Ca2 N3 Sc1 (space group P1̄) was studied in ML-r2SCAN meta-GGA, where its estimated volume deformation potential of the minimum direct band gap equals 0.38 eV. C4 Fe1 P1 (space group Pban) was studied in ML-r2SCAN meta-GGA, where its estimated volume deformation potential of the minimum direct band gap equals 0.13 eV. Within ML-r2SCAN meta-GGA, Ce3 N6 Sm2 (space group C2/m) (remark: 4f levels left out) is found to have an estimated volume deformation potential of the minimum direct band gap of 0.43 eV. Within ML-r2SCAN meta-GGA, Ca14 O31 Pb7 Ru1 (space group Pnnm) is found to have an estimated volume deformation potential of the minimum direct band gap of -1.00 eV.